Learned estimates of DFT results for possibly hypothetical materials.

| Formula | Symmetry | Functional | Formation energy [eV per atom] |
|---|---|---|---|
| Ni3FeZn2Ba4 | No. 127 | ML-r²SCAN+rVV10 | 0.0 |
| ScMo2 | P4/nmm | ML-r²SCAN | 0.0 |
| ZrIr6Fe | No. 123 | ML-r²SCAN | -0.4 |
| Ga2Pd3Sc | No. 194 | ML-r²SCAN | -0.8 |
| YZn2Co2 | I4/mmm | ML-r²SCAN | -0.1 |
| La2Sc8Co3Rh5 | I4/mmm | ML-r²SCAN | -0.6 |
| Sc5S6 | No. 12 | ML-GGA-PBEsol | -2.1 |
| NiZr3Ge3 | No. 12 | ML-GGA-PBEsol | -0.9 |
| InCsGe2N4 | No. 7 | ML-HSE | -0.1 |
| GaGePd6Pt10Au6 | No. 71 | ML-r²SCAN | -0.1 |
| Ca2Cl3F13 | No. 1 | ML-r²SCAN | -1.8 |
| Be3HgO4 | No. 33 | ML-r²SCAN+rVV10 | -2.3 |
| Zn2NaH5 | No. 213 | ML-r²SCAN | -0.1 |
| CoRu63 | No. 42 | ML-GGA-PBEsol | 0.0 |
| Rb6BaBr8 | Fm-3m | ML-r²SCAN+rVV10 | -2.1 |
| Al8Zr5B26 | No. 191 | ML-r²SCAN | -0.4 |
| BiMg6CaSn4O6 | Cm | ML-r²SCAN+rVV10 | -2.0 |
| GaLa3O6 | No. 206 | ML-HSE | -2.9 |
| IrZnIn2 | P42/mnm | ML-r²SCAN | -0.3 |
| AgSr2Cl5 | No. 15 | ML-r²SCAN+rVV10 | -2.3 |
| Re6Ta16CaAs4 | No. 123 | ML-r²SCAN+rVV10 | -0.4 |
| Au3Cu2Fe4 | No. 12 | ML-r²SCAN | 0.1 |
| Cu7Al14Na3Sb8O43 | No. 13 | ML-r²SCAN+rVV10 | -2.3 |
| Np2TlCs2O7 | No. 139 | ML-r²SCAN | -2.6 |